Surrogate-model predictions

ML-estimated r2SCAN+rVV10 gives β-DyH₂(111)/cubic FeSi(100) (remark: this method failed a lab check: work of separation) an interfacial work of separation of 2.68 J/m^2.
ML-estimated r2SCAN+rVV10 gives cubic Ti₂C(110)/tetragonal TaAs(101) an interfacial work of separation of 4.05 J/m^2.
ML-estimated r2SCAN+rVV10 predicts that cubic SrHg(100)/trigonal Ta₂C(011̄1) has an interfacial work of separation of 1.93 J/m^2.
ML-estimated r2SCAN+rVV10 predicts that P63/mmc Dy(10-10) on P21/c NdSe2(100) (remark: this method failed a lab check: work of separation) has an interfacial work of separation of 1.77 J/m^2.